Estimates, from a fitted model

For each compound: ML-estimated band gap [eV]; ML-estimated bulk modulus [GPa]; ML-estimated formation enthalpy [eV/atom]; ML-estimated thermal conductivity [W/(m K)]; ML-estimated atomic volume [Å³/atom]
RbAgZrSe3 | 1.16 34.2 -1.2 0.60 26.6
BaAgTe0.6Se0.4F | 2.28 48.7 -2.2 0.96 23.7
TlNbS3 | 0.87 34.1 -0.9 0.93 23.0
Tl2Cd3Te4 | 1.30 24.4 -0.40 0.50 31.5
Sb2Se0.49S2.51 | 1.48 28.4 -0.28 1.03 24.8
Ge2Bi1.9Ga0.1Te5 | 0.35 37.7 -0.23 0.61 30.2
Li0.97K0.03Ga2AgSe4 | 2.22 46.7 -0.78 1.15 23.8
Cr2BeS4 | 1.53 100 -1.0 4.92 16.41
Cs2La2Sb2S9 | 2.44 21.9 -1.3 0.74 29.2
SrZn2Sb0.2As1.8 | 0.74 57 -0.72 2.44 22.9
Si0.1Sn0.9O2 | 3.98 215 -2.1 31.4 11.54
Al0.9In0.1N (space group P63mc) | 4.95 193 -1.5 19.2 10.91
InGeSb3S7 (space group No. 173) | 1.87 29.7 -0.40 0.78 24.1
Dy4Ti(SO)4 | 0.96 101 -3.0 1.73 17.26
SeS2 | 2.21 10.8 0.00 2.19 25.9
RbSc0.97Ga0.03O2 | 5.07 101 -3.0 2.99 14.85